A fitted model's guesses for real and hypothetical materials (not first-principles results).

When SnO monolayer/PdBi2 is calculated with ML-r2SCAN+rVV10 with HSE06 band edges (remark: this method failed a lab check), the n-type Schottky barrier is 1.5 eV.
When arsenene monolayer/Ir(100) is calculated with ML-r2SCAN+rVV10 with HSE06 band edges (remark: this method failed a lab check), the n-type Schottky barrier is 1.0 eV.